These calculated values have been blurred a little, so none is exact.

The approximate r2SCAN+rVV10 with HSE06 band edges data give the hole barrier from the lower sheet into the upper for a GaS/ZrSe₂ heterobilayer (remark: this method failed a lab check: barrier for holes) as 1.31 eV.
Approximate r2SCAN puts the unrelaxed work of separation for Rh on top of a-Al₂O₃ (remark: a learned potential made the glass) at about 1.5 J/m².
Evaluating the conduction offset (film less substrate) for the rhombohedral GeSb₂Te₄ (0001)/orthorhombic Ba₂ZnSb₂ (010) heterojunction with approximate r2SCAN+rVV10 with HSE06 band edges gives about -1.20 eV.
The short answer is that the approximate r2SCAN (Ansatz, unrelaxed, k points: 3) segregation energy from the bulk for P_Si in the film at the a-Ti₀.₅₀Si₀.₅₀/Si interface (wide sample 6, site 24, coordination: 7 Ti, 2 Si) is about -0.89 eV.
With the approximate r2SCAN functional, the lowest energy found relative to the nearest pair (charge -1, 4.4 Å apart) for Mg on Si's site next to P on C's site in 4H-SiC (P63mc) works out to 0.43 eV.
Evaluating the segregation energy (from the interior of Si) for interstitial Li at the Si₀.₅Ge₀.₅/Si(001) interface (at a coverage of 0.84 × 10¹⁴ atoms cm⁻²) (remark: the alloy is an ordered stand-in) with approximate r2SCAN gives -0.04 eV.
Applied to the F-Ge pair (F_C–Ge_Si) in 4H-SiC (P6₃mc), approximate r2SCAN gives the metastable transition level above valence band (+3/+2) as about 0.7 eV.
We consider S replacing As at the interface between In₀.₂₅Ga₀.₇₅As and the GaAs(001) substrate (at a coverage of 1.56 × 10¹⁴ atoms cm⁻²), for which the approximate HSE06 segregation energy (from the interior of In0.25Ga0.75As) is 0.09 eV.
In the approximate HSE06 description of the C-Re pair (C_S–Re_Mo) in 2H-MoS₂ (P6₃/mmc) (remark: the donor level of Re_Mo is probably too deep), the binding energy (positive if they attract) (between neutral defects) is 1.06 eV.
For the cubic ZnSe (110)/rhombohedral Ga₇Te₁₀ (011̄2) heterojunction, the valence offset (film less substrate) at the approximate r2SCAN+rVV10 with HSE06 band edges level of theory is -0.94 eV.
For migration of the Cl_O–V_O pair in BeO (P6₃mc, wurtzite, 3+ charge state) (remark: The guest and the vacancy have formal charges of one sign, so they may repel, and be kept together only by the definition), we find the approximate HSE06 top of the highest hop in which the guest moves to be about 1.51 eV.
[approximate HSE06] The binding energy (positive if they attract) (Fermi level at the conduction band's bottom) for the Te-vacancy pair (Te_P–V_P) in zinc blende GaP (remark: Te_P–v_P can rearrange into a lower defect; v_P(-3) can rearrange into a lower defect; v_P can rearrange into a lower defect; a lower state of v_P(-3) may be missing) is 0.60 eV.
Checked the approximate r2SCAN binding energy (positive if they attract) (Be_B(-1) + C_As(-1) → Be_B–C_As(-2)) for the Be-C pair (Be_B–C_As) in c-BAs and got 0.01 eV.
The valence offset (film less substrate) that approximate r2SCAN+rVV10 with HSE06 band edges assigns to the cubic MgAl₂O₄ (100)/orthorhombic CoAsS (010) heterojunction is about -2.93 eV.
The approximate r2SCAN with HSE06 band edges functional places the electron barrier for ZnO (0001) contacted by Pt₃Pb (remark: this method failed its lab check) at about -0.3 eV.
What does approximate HSE06 give for the transition level below conduction band (+1/0) of the Li-Sn pair (Li_Zn–Sn_Ga) in InGaZnO₄ (P2/m, alloy in an ordered configuration)? about 2.8 eV.
According to approximate PBE0, the metastable transition level above valence band (-1/-2) for the O-O pair (O_N–O_N) in wurtzite AlN equals about 6.0 eV.
For reference, the approximate r2SCAN (VASP, relaxed, force limit: 0.01) segregation energy from the bulk for boron incorporated in the film on the silicon site surrounded by 5 titanium and 3 silicon atoms (site 11) in sample 4 of silicon contacted with amorphous Ti₀.₃₃Si₀.₆₇ is about -0.78 eV.
